Machine-learning estimates, not calculations

{"compound": "monoclinic HfO2", "space_group": "P21/c", "system": "nearest-neighbour pair of one Si atom in place of a host O atom and an extra H atom between lattice sites", "method": "ML-HSE06", "energy lowering upon pairing, Si_O(+4) + H_i(+1) → Si_O–H_i(+5) [eV]": -0.24}
{"compound": "α-Al2O3", "space_group": "R-3c", "system": "nearest-neighbour configuration of the Li_Al substitutional defect and Co at an interstitial site", "method": "ML-estimated HSE06", "binding energy (positive if they attract) (Li_Al(0) + Co_i(+2) → Li_Al–Co_i(+2)) [eV]": 2.24}
{"compound": "rutile SnO2", "system": "Mo on the Sn sublattice directly beside a single Si atom replacing O", "method": "ML-estimated HSE06", "binding energy (positive if they attract) (between neutral defects) [eV]": 2.05}
{"compound": "cubic yttria", "space_group": "Ia-3, cubic", "system": "pair made of a niobium atom occupying an yttrium lattice site and vanadium at an interstitial site", "method": "ML-predicted HSE06", "remark": "shallow levels aren't counted", "transition level above valence band (+5/+4) [eV]": 1.84}
{"compound": "4H-SiC", "space_group": "P63mc", "system": "Zn replacing a C atom beside F on the C site", "method": "ML-HSE06", "binding energy (positive if they attract) (F_C(+1) + Zn_C(-1) → F_C–Zn_C(0)) [eV]": 2.3}
{"compound": "SiGe, ordered as zinc blende (the real alloy is random)", "system": "interstitial Li atom paired with one F atom in an interstitial position at nearest-neighbour distance", "method": "ML-HSE06", "remark": "shallow levels aren't counted", "thermodynamic +2/0 level above the valence band [eV]": 0.06}
{"compound": "hexagonal GaN", "system": "first-neighbour pair formed by Ta occupying one Ga site and the V_N defect", "method": "ML-HSE06", "remark": "shallow levels aren't counted", "E(+1/0) − E_VBM [eV]": 2.43}
{"compound": "monoclinic ZrO2", "system": "substitutional yttrium on the zirconium sublattice next to an extra, interstitial lithium atom", "method": "ML-estimated HSE06", "reaction energy gain for Y_Zr(-1) + Li_i(+1) → Y_Zr–Li_i(0) [eV]": 0.29}
{"compound": "wurtzite AlN", "space_group": "P63mc", "system": "Ti occupying one Al site in the first coordination shell of As substituting for N", "method": "ML-predicted HSE06", "remark": "shallow levels aren't counted", "+2/+1 level relative to the VBM [eV]": 0.54}
{"compound": "zircon (ZrSiO4)", "system": "nearest-neighbour pair of one Ge atom in place of a host Si atom and Sc substituting for Zr", "method": "ML-predicted HSE06", "binding energy (positive if they attract) (Ge_Si(-2) + Sc_Zr(-1) → Ge_Si–Sc_Zr(-3)) [eV]": -0.46}
{"compound": "fluorite CaF2", "system": "complex of the P-on-F substitution and one K atom in place of a host Ca atom at nearest-neighbour separation", "method": "estimated HSE06", "remark": "shallow levels aren't counted", "position of the -2/-3 level above the VBM [eV]": 6.54}
{"compound": "bulk hexagonal BN", "system": "Be_B substitutional defect as a nearest neighbour of Li on the B sublattice", "method": "surrogate HSE06", "binding energy of the -3 complex [eV]": -1.96}
{"compound": "c-Si", "system": "F_i defect as a nearest neighbour of a single Mn interstitial", "method": "surrogate HSE06", "energy released by the reaction F_i(+1) + Mn_i(0) → F_i–Mn_i(+1) [eV]": 1.26}
{"compound": "bixbyite In2O3", "system": "aluminum on the indium site next to a Na_In substitution", "method": "ML-predicted HSE06", "neutral-state association energy [eV]": 0.57}
{"compound": "germanium", "system": "Sn-on-Ge substitution paired with Au substituting for Ge at nearest-neighbour distance", "method": "ML-estimated HSE06", "binding energy with the Fermi level at the conduction band's bottom [eV]": 0.08}
{"compound": "crystalline InGaZnO4, with Ga and Zn ordered in rows", "system": "As on O's site next to Li on Zn's site", "method": "estimated HSE06", "neutral binding energy [eV]": 2.03}
{"compound": "zinc-blende GaP", "system": "Be atom occupying a Ga site paired with a Li atom at an interstitial site", "method": "ML-predicted HSE06", "complex binding energy with E_F at the valence band's top [eV]": 0.5}
{"compound": "antiferrodistortive SrTiO3", "system": "complex of Al in place of one Ti atom and Re in place of one Ti atom", "method": "ML-HSE06", "complex binding energy, Al_Ti(-1) + Re_Ti(+3) → Al_Ti–Re_Ti(+2) [eV]": 0.17}
{"compound": "Cu2O", "space_group": "Pn-3m", "system": "migration of interstitial Si, cuprite, charge 0", "method": "surrogate HSE06", "hopping barrier for long-range diffusion [eV]": 0.68}
{"compound": "GeO2", "system": "Sb on interstitial sites in charge state +1, α-quartz", "method": "ML-r2SCAN", "energy barrier for diffusion (excluding formation) [eV]": 0.89}
{"compound": "zincite (ZnO)", "system": "Sc on Zn's site next to interstitial Zn", "method": "ML-estimated HSE06", "binding energy when E_F lies at the conduction band's bottom [eV]": -0.26}
{"compound": "bixbyite Sc2O3", "system": "Na interstitial paired with Ta occupying one Sc site at nearest-neighbour distance", "method": "ML-HSE06", "charge-neutral pair binding energy [eV]": 0.7}
{"compound": "rhombohedral perovskite LaAlO3", "system": "As on La's site next to Sr on La's site", "method": "estimated HSE06", "Fermi-level-dependent binding energy at the valence band's top [eV]": 0.37}
{"compound": "B3 AlAs", "system": "Ta on the Al sublattice paired with H at an interstitial site at nearest-neighbour distance", "method": "estimated HSE06", "remark": "shallow levels aren't counted", "ε(0/-1) above the valence band maximum [eV]": 1.84}